Within ML-r²SCAN+rVV10, a film of Cd (0001) on TiO2-terminated SrTiO₃ (001) (remark: this method failed a lab check) is found to have a work of separation W_sep of 0.66 J/m^2.